Task: estimate the ML-r2SCAN+rVV10 result for CsTiSeS2 (P-1).
Answer: predicted band gap 1.04 eV

Q: What does ML-r2SCAN+rVV10 give for the Ag₂IF(H₂O) bilayer (remark: this method failed a lab check)?
A: The W_sep is 0.568 J m⁻².

Task: estimate the ML-r2SCAN meta-GGA result for MgAlCu (Pnma, No. 62).
Answer: predicted band gap 0.00 eV

Task: estimate the ML-r2SCAN meta-GGA result for Sc₈S (P6̄2m, No. 189).
Answer: mean linear CTE at 300 K 11.1 ppm/K

Task: estimate the ML-r2SCAN meta-GGA result for non-crystalline Zn/Ga-doped SnO₂ (16 cation % Zn and 5 cation % Ga) (remark: a learned potential made the glass).
Answer: ε(0) 14.6

Task: estimate the ML-r2SCAN meta-GGA result for Y₅Se₆ (C2/m, No. 12).
Answer: shear modulus μ 41.5 GPa

Q: What does ML-r2SCAN meta-GGA give for BP(001) contacted by PtSb?
A: The interfacial energy is 0.71 J m⁻².

Q: What does ML-HSEsol give for La₄O₄S₃ (Amm2, No. 38)?
A: The predicted band gap is 3.40 eV.

Q: What does ML-r2SCAN meta-GGA give for Ba₂Te₃O₈ (P2₁, No. 4)?
A: The average electron effective mass is 2.52 mₑ.

Task: estimate the ML-r2SCAN with hybrid band edges result for amorphous Sc0.5Ti0.5O1.07N0.46 on Si (remark: a learned potential made the glass; this method failed a lab check).
Answer: conduction band offset (Sc₀.₅Ti₀.₅O₁.₀₇N₀.₄₆ relative to Si) 0.24 eV

Task: estimate the ML-r2SCAN and r2SCAN+rVV10 result for RbYSe2 (R-3m).
Answer: static dielectric constant κ 10.9

Task: estimate the ML-r2SCAN with HSE06's shift result for non-crystalline Hf-Zr-La-O (cation ratio Hf:Zr:La = 49:27:24) (remark: a learned potential made the glass; this method failed a lab check).
Answer: predicted Eg (Tauc) 5.32 eV